{"compound": "ErAu/c-BN(110) Schottky junction", "method": "ML-r2SCAN", "γ_int [J m-2]": 2.64}
{"compound": "cubic LiCl(100)/Sr2PdF6(100) (Cmce) heterostructure", "method": "ML-r²SCAN+rVV10 with HSE06 band edges", "valence band discontinuity ΔEv (positive if higher in the film) [eV]": 0.10}
{"compound": "Zn(0001) on CdF2(111) (fluorite structure)", "method": "ML-r²SCAN+rVV10", "remark": "this method failed a lab check", "work of interfacial separation per unit area [J m-2]": 0.52}
{"compound": "Hf2O6Pb", "space_group": "P-31m", "method": "ML-r2SCAN", "rigidity modulus [GPa]": 80}
{"compound": "(010) AgCl4Sb surface", "space_group": "C2/c", "method": "ML-r²SCAN+rVV10", "VBM depth below vacuum [eV]": 6.95}
{"compound": "AsGa3", "space_group": "R-3m", "method": "ML-r²SCAN+rVV10", "bulk elastic modulus [GPa]": 64}
{"compound": "AsCu2FO4", "space_group": "C2/c", "method": "ML-r²SCAN and HSE06", "electronic contribution to the dielectric constant": 3.50}
{"compound": "As2CsCu3K2", "space_group": "P-1", "method": "ML-r²SCAN+rVV10", "electron effective mass [m₀]": 0.41}
{"compound": "PuMgC2I2", "space_group": "I41/amd", "method": "ML-PBEsol", "estimated band-gap energy [eV]": 0.00}
{"compound": "Ga2Ni3Tb", "space_group": "P6/mmm", "method": "ML-r2SCAN", "ΔEf [eV per atom]": -0.56}
{"compound": "interface of GaAs with ZnxCd1−xSe (x = 0.9375) (substrate: Ge(001))", "method": "ML-HSE06 + spin-orbit coupling", "remark": "this method failed a lab check", "valence band discontinuity ΔEv (positive if higher in the first layer) [eV]": 0.88}
{"compound": "Cu2In2O9RhV", "space_group": "Cmcm", "method": "ML-r2SCAN", "estimated band-gap energy [eV]": 0.36}